Surrogate-model predictions

Calculations on a complex of sodium at an interstitial site and vanadium at an interstitial site in sinoite (disilicon dinitride oxide) with ML-predicted HSE06 yield a binding energy Eb (Na_i• + vanadium_i′ → (Na_i-vanadium_i)×, positive = bound) of 1.84 eV. With ML-estimated HSE06, we obtain for a complex of nitrogen at an interstitial site and an oxygen interstitial in quartz (silica) in P3221 a binding energy Eb (neutral pair from neutral constituents, positive = bound) of 2.68 eV.